Estimated by a model fitted to DFT

Within ML-r²SCAN+rVV10, cubic SmRh(100) on a tetragonal Zr3GeO8(001) substrate (remark: this method failed a lab check: work of separation) is found to have a W_sep of 2.96 J m-2.
Within ML-r²SCAN+rVV10, cubic Au(111) on a tetragonal Ba2ZrS4(001) substrate (remark: this method failed a lab check: work of separation) is found to have a W_sep of 0.86 J m-2.
Within ML-r²SCAN+rVV10, cubic YbHg(110) on a cubic YPt2(111) substrate is found to have a W_sep of 2.76 J m-2.
Within ML-r²SCAN+rVV10, hexagonal NbSe2(0001) on a cubic ScRh3(111) substrate is found to have a W_sep of 2.07 J m-2.
Fm-3m YSe(100) on P-3m1 PtTe2(0001) was studied in ML-r²SCAN+rVV10, where its W_sep equals 0.97 J m-2.
orthorhombic Ti6Ge5(010) on a cubic C(100) substrate was studied in ML-r²SCAN+rVV10 (remark: this method failed a lab check: work of separation), where its W_sep equals 3.65 J m-2.
Within ML-r²SCAN+rVV10, Cu(111) on CaWO4(001) (scheelite structure) (remark: this method failed a lab check: a work of adhesion's change between two substrates) is found to have a W_sep of 0.53 J m-2.
cubic Ac(100) on a tetragonal BaTiO3(110) substrate was studied in ML-r²SCAN+rVV10 (remark: this method failed a lab check: work of separation), where its W_sep equals 1.63 J m-2.
Within ML-r²SCAN+rVV10, tetragonal ZnGeP2(100) on a tetragonal SmSF(001) substrate is found to have a W_sep of 0.66 J m-2.
tetragonal ZrGeO4(001) on a cubic RuGe(100) substrate was studied in ML-r²SCAN+rVV10, where its W_sep equals 1.32 J m-2.
tetragonal In(001) on an orthorhombic NiSi(001) substrate was studied in ML-r²SCAN+rVV10, where its W_sep equals 1.87 J m-2.
Within ML-r²SCAN+rVV10, tetragonal TiAl3(001) on a cubic Nb3Te(110) substrate is found to have a W_sep of 3.98 J m-2.
cubic PtAl(100) on a cubic RuGe(100) substrate was studied in ML-r²SCAN+rVV10 (remark: this method failed a lab check: work of separation), where its W_sep equals 3.59 J m-2.
Within ML-r²SCAN+rVV10, tetragonal TiAl3(101) on an orthorhombic KAuO2(001) substrate (remark: this method failed a lab check: work of separation) is found to have a W_sep of 0.49 J m-2.
hexagonal Lu(10-11) on a hexagonal Pd2Si(0001) substrate was studied in ML-r²SCAN+rVV10, where its W_sep equals 3.86 J m-2.
cubic HoTl(111) on an orthorhombic IrGe(011) substrate was studied in ML-r²SCAN+rVV10, where its W_sep equals 2.92 J m-2.